Calculated results with some random noise added

wurtzite gallium nitride (P63mc, hexagonal), vacancy–vacancy complex (VN–VGa) by approximate DFT-HSE06 -> binding energy (positive if they attract) (v_Ga(0) + v_N(+1) → v_Ga–v_N(+1)) 2.14 eV